N migration by the vacancy mechanism in MnTiN2 in P2/c (path: the easiest) was studied in ML-r2SCAN on a learned potential's paths, where its diffusion energy barrier equals 1.77 eV. Within ML-r2SCAN+rVV10 on a learned potential's paths, Cs migration by the interstitial mechanism in Cs2LiSb in Cmcm (charge: 3, path: the easiest) is found to have a diffusion energy barrier of 0.07 eV. Within ML-r2SCAN+rVV10 on a learned potential's paths, Cs interstitial migration in triclinic As₆Br₂CsH₂NO₃ in P1̄ (ion charge: 1, path: the easiest) is found to have a diffusion energy barrier of 0.38 eV. Within ML-HSE06 on a learned potential's paths, Mg interstitial migration in rhombohedral Co₂Hg₇Mg₁₅O₂₅ in R3̄m (ion charge: 2, path: the easiest) is found to have a diffusion energy barrier of 1.48 eV.